Surrogate-model predictions for possibly hypothetical materials (not first-principles results):

With ML-r²SCAN with HSE06 band edges, we obtain for ErZn12 deposited on ZnTe (001) (remark: this method failed a lab check; 4f levels left out) an n-type Schottky barrier height of 0.97 eV.

With ML-r²SCAN with HSE06 band edges, we obtain for TiIr deposited on 4H-SiC (000-1) (remark: this method failed a lab check) an n-type Schottky barrier height of 1.17 eV.

Calculations on ZrNi2Ga on 4H-SiC(000-1) with ML-r²SCAN with HSE06 band edges (remark: this method failed a lab check) yield an n-type Schottky barrier height of 1.32 eV.

Calculations on PdAs2 deposited on AlGaN2 (0001) with ML-r²SCAN with HSE06 band edges (remark: this method failed a lab check) yield an n-type Schottky barrier height of 1.46 eV.